Estimated by a model fitted to DFT

[estimated HSE06] h-BN in P63/mmc, interstitial Cu adjacent to the Sr_B substitutional defect: pair binding energy at total charge -2 = 1.53 eV
[ML-r2SCAN] CaF2 in Fm-3m, Au(i) [+3], fluorite-type: kinetic barrier to long-range diffusion = 2.13 eV
[ML-estimated HSE06] β-Ga2O3, Fe_Ga substitutional defect and one F atom in an interstitial position on neighbouring sites: binding energy when E_F lies at the conduction band's bottom = -0.13 eV
[ML-estimated HSE06] cuprite Cu2O, Al on Cu's site next to Sn on Cu's site (remark: shallow levels aren't counted): position of the +2/+1 level above the VBM = 0.75 eV
[ML-predicted r2SCAN] α-quartz SiO2, Sc(i) in the +3 charge state: long-range migration barrier = 0.48 eV
[estimated HSE06] WSe2 in P63/mmc, interstitial lanthanum diffusion, bulk 2H, charge +3: migration energy = 1.65 eV
[ML-estimated r2SCAN] Mo in Im-3m, O_Mo–V_Mo complex, bcc: migration barrier = 1.21 eV
[ML-estimated HSE06] hexagonal GeO2, nearest-neighbour configuration of the O vacancy and the C_i defect: binding energy for v_O(0) + C_i(0) → v_O–C_i(0) = 1.53 eV
[ML-r2SCAN] ZrO2, Co interstitial in charge state 0, monoclinic: migration barrier = 2.04 eV
[surrogate HSE06] A-La2O3, vacant O site directly beside Li occupying one La site: association energy for Li_La(0) + v_O(+2) → Li_La–v_O(+2) = 0.96 eV
[estimated HSE06] alpha-Al2O3, complex of substitutional lithium on the aluminum sublattice and a Cr_i interstitial (remark: shallow levels aren't counted): transition level below conduction band (+3/+2) = 7.84 eV
[surrogate HSE06] monoclinic HfO2, nearest-neighbor pair of a Be_i interstitial and strontium at a hafnium site: Fermi-level-dependent binding energy at the host's own trapped hole's level = -0.41 eV